Estimated by a model fitted to DFT

Calculations on a substitutional Sc impurity at the Hf site paired with a substitutional Si impurity at the Hf site (Sc_Hf–Si_Hf) in monoclinic hafnia with estimated HSE06 hybrid DFT yield a binding energy (positive if they attract) (between neutral defects) of 0.68 eV.